Values estimated by a neural network for possibly hypothetical materials (not simulated directly).

formula, space group, case, functional, ionization energy [eV]
BOSZn, #129, (102) slab, ML-DFT-r2SCAN, 5.00